Machine-learning estimates, not calculations

| compound | method | work of separation [J/m²] |
|---|---|---|
| I4/m Nb21S8(110) on Ccce AuSn4(001) | estimated r2SCAN+rVV10 | 3 |
| InN(11-20) (P6_3mc) deposited on InGaAs2(001) (P-4m2) [zincblende (100)] | estimated r2SCAN+rVV10 | 1.6 |
| PrPt2(110) (Fd-3m) deposited on SrNbO3(010) (Pnma) | estimated r2SCAN+rVV10 | 2.5 |
| Ac(111) (Fm-3m) deposited on PdHg(111) (P4/mmm) | estimated r2SCAN+rVV10 | 2.9 |